Neural-network predictions for possibly hypothetical materials (not simulated directly):

At the ML-HSE06, on the structure from r²SCAN+U level, Cu₂CdV₆Te₂O₂₂ (#26) shows an electronic permittivity of 4.53.
At the ML-r²SCAN+rVV10 level, a (112̄) slab of Pd₃HgTe₄ (#12) shows a work function of 4.89 eV.
At the ML-r²SCAN+rVV10 level, amorphous Hf42La20Zr19Al19 oxide (remark: a learned potential made the glass) shows a formation energy of -3.66 eV/atom.
At the ML-DFT (r2SCAN) level, a (102) slab of GaInAg₂S₄ (#121) shows an ionization energy of 5.92 eV.